These calculated values have been blurred a little, so none is exact

β-Ga2O3 [C2/m], single Ca atom replacing Ga as a nearest neighbour of one In atom in place of a host Ga atom by approximate HSE06 => binding energy with pair and constituents neutral -0.34 eV
β-Si3N4 [P63/m], Si monovacancy with one P atom in place of a host Si atom as its nearest neighbour by approximate HSE06 (remark: the host may rearrange around P_Si–v_Si(0); P_Si–v_Si can rearrange into a lower defect; v_Si can rearrange into a lower defect) => binding energy (positive if they attract) (P_Si(+1) + v_Si(-1) → P_Si–v_Si(0)) 1.99 eV
cubic Y2O3 [Ia-3], complex of Ca substituting for Y and N substituting for O by approximate HSE06 => complex binding energy, Ca_Y(-1) + N_O(+3) → Ca_Y–N_O(+2) 1.96 eV
diamond (C), Mg_C-H_i pair by approximate HSE06 => pair binding energy (Mg_C(0) + H_i(0) → Mg_C–H_i(0)) 4.01 eV
litharge-type SnO, N_O-H_i complex by approximate HSE06 => binding energy in the neutral charge state 1.08 eV
rutile TiO2, nearest-neighbor pair of Ga in place of one Ti atom and Ga on the Ti site by approximate HSE06 (remark: sensitive to the host's soft mode; Ga_Ti–Ga_Ti can rearrange into a lower defect) => binding energy (positive if they attract) (Ga_Ti(-1) + Ga_Ti(-1) → Ga_Ti–Ga_Ti(-2)) 0.2 eV
monoclinic HfO2 [P21/c], Zr_Hf substitution next to a Hf vacancy by approximate HSE06 (remark: the host may rearrange around Zr_Hf–v_Hf(-1); the host may rearrange around v_Hf(-1)) => association energy for Zr_Hf(0) + v_Hf(-1) → Zr_Hf–v_Hf(-1) -0.05 eV
A-type La2O3, first-neighbour pair formed by the Ge_La substitutional defect and the La vacancy by approximate HSE06 (remark: Ge_La–v_La can rearrange into a lower defect) => fixed-charge binding energy for Ge_La(+1) + v_La(-3) → Ge_La–v_La(-2) 0.92 eV
2H-AlN, Hf-on-Al substitution in the first coordination shell of a vacancy left by a missing Al atom by approximate HSE06 (remark: v_Al can rearrange into a lower defect) => binding energy with pair and constituents neutral 3.9 eV
4H-SiC [P63mc], P_C-H_i complex by approximate HSE06 => binding energy (Fermi level at mid-gap) 0.4 eV
zinc-blende SiGe [F-43m], C_Si-V_Si pair, an ordered alloy by approximate HSE06 (remark: C_Si–v_Si(-2) can rearrange into a lower defect; C_Si–v_Si can rearrange into a lower defect; C_Si(0) can rearrange into a lower defect) => Fermi-level-dependent binding energy at the conduction band's bottom 0.57 eV
zinc-blende GaAs, Cu on Ga's site next to Si on As's site by approximate HSE06 (remark: Cu_Ga–Si_As can rearrange into a lower defect) => association energy for Cu_Ga(0) + Si_As(-1) → Cu_Ga–Si_As(-1) 0.47 eV
monoclinic ZrO2, single Hf atom replacing Zr with the La_Zr substitutional defect as its nearest neighbour by approximate HSE06 => complex binding energy, Hf_Zr(0) + La_Zr(-1) → Hf_Zr–La_Zr(-1) -0.34 eV
zinc-blende GaP, Te_P-Te_P pair by approximate HSE06 (remark: the host may rearrange around Te_P–Te_P(0)) => binding energy (positive if they attract) (between neutral defects) -0.14 eV
wurtzite BeO, V_O defect immediately neighbouring interstitial H by approximate HSE06 (remark: the atom fills the vacancy) => binding energy (positive if they attract) (v_O(0) + H_i(+1) → v_O–H_i(+1)) 4.1 eV
rhombohedral perovskite LaAlO3, complex of a Ca_La substitution and a hydrogen atom at an interstitial site by approximate HSE06 => complex binding energy, Ca_La(-1) + H_i(-1) → Ca_La–H_i(-2) -0.08 eV
alpha-quartz SiO2 [P3221], substitutional Al on the Si sublattice next to an extra, interstitial F atom by approximate HSE06 (remark: Al_Si–F_i can rearrange into a lower defect; F_i(+1) can rearrange into a lower defect; F_i can rearrange into a lower defect) => complex binding energy with E_F at the valence band's top 1.2 eV
diamond cubic Si [Fd-3m], Bi on Si's site next to interstitial C by approximate HSE06 (remark: the host may rearrange around Bi_Si–C_i(0)) => binding energy (positive if they attract) (between neutral defects) 0.94 eV
rutile SnO2, vacancy of O next to a vacancy of O by approximate HSE06 => binding energy (positive if they attract) (between neutral defects) 1.16 eV
zinc-blende CdTe [F-43m], In occupying one Cd site adjacent to the Te vacancy by approximate HSE06 => complex binding energy for total charge -1 0.76 eV
tetragonal SrTiO3, Nb on Ti's site next to a vacancy of O by approximate HSE06 (remark: sensitive to the host's soft mode; the perfect host can distort, which the reference lacks) => binding energy when E_F lies at the host's own trapped hole's level -0.77 eV
zinc-blende ZnTe, V_Te-V_Zn complex by approximate HSE06 (remark: v_Te can rearrange into a lower defect) => binding energy with the Fermi level at the valence band's top 0.67 eV
α-Al2O3, 1NN complex of N on the O sublattice with a single Cu interstitial by approximate HSE06 => charge-neutral pair binding energy 5.6 eV
cubic BAs [F-43m], As vacancy beside Be substituting for B by approximate HSE06 (remark: Be_B–v_As can rearrange into a lower defect; v_As(+1) can rearrange into a lower defect) => binding energy (positive if they attract) (Be_B(-1) + v_As(+1) → Be_B–v_As(0)) 1.7 eV